Estimated by a model fitted to DFT

crystal & theory & remark & interface separation energy [J m-2] \\
\hline
tetragonal TmOI(001) covered by cubic LaRu₂(111) & ML-estimated r²SCAN+rVV10 & this method failed a lab check: work of separation & 0.89 \\